Estimates from a network trained on simulations (not first-principles results)

| formula | functional | remark | electron barrier from the first layer into the second [eV] |
|---|---|---|---|
| junction between KNbxSb1−xO3 (x = 0.25) and BaxPb1−xTiO3 (x = 0.5), coherently strained to (001)-oriented Ba0.5Sr0.5Zr0.75Hf0.25O3 | an ML model of a dielectric-dependent hybrid + spin-orbit coupling | this method failed a lab check | 1.04 |
| junction between β-AlInxGa1−xO3 (x = 0.25) and β-AlGaO3, coherently strained to (−201)-oriented β-Ga2O3 | an ML model of a dielectric-dependent hybrid + spin-orbit coupling | this method failed a lab check | 0.18 |
| junction between BaSnO3 and BiLuO3, coherently strained to (001)-oriented Ba0.5Sr0.5ZrO3 | an ML model of a dielectric-dependent hybrid + spin-orbit coupling | this method failed a lab check | 2.00 |
| junction between SrxPb1−xTiO3 (x = 0.5) and PbTiO3, coherently strained to (001)-oriented BiInO3 | an ML model of a dielectric-dependent hybrid + spin-orbit coupling | this method failed a lab check | -0.15 |
| junction between BiAlO3 and KNbO3, coherently strained to (001)-oriented KNbO3 | an ML model of a dielectric-dependent hybrid + spin-orbit coupling | this method failed a lab check | -0.20 |
| PbTiO3/SrHf0.5Sn0.5O3 on NaTa0.75Nb0.25O3(001) | an ML model of a dielectric-dependent hybrid + spin-orbit coupling | this method failed a lab check | 2.86 |
| junction between β-Al0.75In0.5Ga0.75O3 and β-(AlxIn1−x)2O3 (x = 0.75), coherently strained to (001)-oriented β-Al0.75In0.5Ga0.75O3 | an ML model of a dielectric-dependent hybrid + spin-orbit coupling | this method failed a lab check | 0.71 |
| junction between β-Al0.25In0.25Ga1.5O3 and β-(AlxGa1−x)2O3 (x = 0.625), coherently strained to (001)-oriented β-Al0.5In0.5GaO3 | an ML model of a dielectric-dependent hybrid + spin-orbit coupling | this method failed a lab check | 0.97 |
| junction between KTaO3 and LaxY1−xScO3 (x = 0.5), coherently strained to (001)-oriented KNbO3 | an ML model of a dielectric-dependent hybrid + spin-orbit coupling | this method failed a lab check | 2.64 |
| BiSc0.75In0.25O3/NaSbO3 on Na0.5Ag0.5SbO3(001) | an ML model of a dielectric-dependent hybrid + spin-orbit coupling | this method failed a lab check | -1.74 |
| junction between NaTaO3 and YLuO3, coherently strained to (001)-oriented PrScO3 | an ML model of a dielectric-dependent hybrid + spin-orbit coupling | this method failed a lab check | 2.80 |
| junction between CaTiO3 and NaTaO3, coherently strained to (001)-oriented CaTiO3 | an ML model of a dielectric-dependent hybrid + spin-orbit coupling | this method failed a lab check | 0.14 |
| junction between β-(AlxGa1−x)2O3 (x = 0.625) and β-Ga2O3, coherently strained to (010)-oriented β-Al0.75In0.25GaO3 | an ML model of a dielectric-dependent hybrid + spin-orbit coupling | this method failed a lab check | -1.29 |
| junction between β-AlInxGa1−xO3 (x = 0.5) and β-Al0.75In0.5Ga0.75O3, coherently strained to (010)-oriented β-Al0.75In0.5Ga0.75O3 | an ML model of a dielectric-dependent hybrid + spin-orbit coupling | this method failed a lab check | -0.07 |
| junction between β-AlxIn1−xGaO3 (x = 0.75) and β-(AlxIn1−x)2O3 (x = 0.75), coherently strained to (001)-oriented β-AlGaO3 | an ML model of a dielectric-dependent hybrid + spin-orbit coupling | this method failed a lab check | 0.34 |
| junction between PbZrO3 and BiInO3, coherently strained to (001)-oriented Ba0.5Sr0.5Hf0.75Sn0.25O3 | an ML model of a dielectric-dependent hybrid + spin-orbit coupling | this method failed a lab check | -0.02 |
| KNb0.5Sb0.5O3/AgNbO3 on SmScO3(001) | an ML model of a dielectric-dependent hybrid + spin-orbit coupling | this method failed a lab check | -1.09 |
| junction between β-AlInxGa1−xO3 (x = 0.5) and β-AlInxGa1−xO3 (x = 0.25), coherently strained to (001)-oriented β-AlIn0.25Ga0.75O3 | an ML model of a dielectric-dependent hybrid + spin-orbit coupling | this method failed a lab check | 0.44 |
| Sr0.5Pb0.5SnO3/PbHfO3 on PbSnO3(001) | an ML model of a dielectric-dependent hybrid + spin-orbit coupling | this method failed a lab check | 0.55 |
| β-Al0.5In0.5GaO3/β-Al0.25Ga1.75O3 on β-Al0.75Ga1.25O3(001) | an ML model of a dielectric-dependent hybrid + spin-orbit coupling | this method failed a lab check | 0.33 |
| junction between Ba0.5Pb0.5Zr0.5Sn0.5O3 and K0.5Ag0.5Ta0.25Sb0.75O3, coherently strained to (001)-oriented LaScO3 | an ML model of a dielectric-dependent hybrid + spin-orbit coupling | this method failed a lab check | -2.32 |
| junction between SrHfxGe1−xO3 (x = 0.5) and BaxPb1−xSnO3 (x = 0.5), coherently strained to (001)-oriented SrTiO3 | an ML model of a dielectric-dependent hybrid + spin-orbit coupling | this method failed a lab check | -3.29 |
| PbHf0.75Sn0.25O3/LaAl0.25Y0.75O3 on NdScO3(001) | an ML model of a dielectric-dependent hybrid + spin-orbit coupling | this method failed a lab check | 2.84 |
| junction between YAlxIn1−xO3 (x = 0.5) and LaAlxIn1−xO3 (x = 0.75), coherently strained to (001)-oriented BiYO3 | an ML model of a dielectric-dependent hybrid + spin-orbit coupling | this method failed a lab check | 0.29 |
| junction between Y0.5Bi0.5Sc0.5In0.5O3 and Sr0.5Ca0.5Sn0.25Ti0.75O3, coherently strained to (001)-oriented NdGaO3 | an ML model of a dielectric-dependent hybrid + spin-orbit coupling | this method failed a lab check | -1.42 |
| junction between YxBi1−xLuO3 (x = 0.5) and CaxPb1−xTiO3 (x = 0.5), coherently strained to (001)-oriented BaHf0.25Ti0.75O3 | an ML model of a dielectric-dependent hybrid + spin-orbit coupling | this method failed a lab check | -1.76 |
| junction between β-Ga2O3 and β-AlGaO3, coherently strained to (001)-oriented β-Al0.75In0.5Ga0.75O3 | an ML model of a dielectric-dependent hybrid + spin-orbit coupling | this method failed a lab check | 0.86 |
| junction between β-(AlxGa1−x)2O3 (x = 0.625) and β-Ga2O3, coherently strained to (010)-oriented β-In0.5Ga1.5O3 | an ML model of a dielectric-dependent hybrid + spin-orbit coupling | this method failed a lab check | -1.18 |
| junction between SrZrO3 and PbTiO3, coherently strained to (001)-oriented SrTiO3 | an ML model of a dielectric-dependent hybrid + spin-orbit coupling | this method failed a lab check | -1.96 |
| junction between BaHfxGe1−xO3 (x = 0.5) and SrxCa1−xZrO3 (x = 0.5), coherently strained to (001)-oriented SrZrO3 | an ML model of a dielectric-dependent hybrid + spin-orbit coupling | this method failed a lab check | -0.37 |
| junction between CaZrxGe1−xO3 (x = 0.5) and BiGaO3, coherently strained to (001)-oriented CaTiO3 | an ML model of a dielectric-dependent hybrid + spin-orbit coupling | this method failed a lab check | -1.81 |
| junction between β-Al0.5In0.25Ga1.25O3 and β-(AlxGa1−x)2O3 (x = 0.375), coherently strained to (001)-oriented β-Al0.5Ga1.5O3 | an ML model of a dielectric-dependent hybrid + spin-orbit coupling | this method failed a lab check | 0.49 |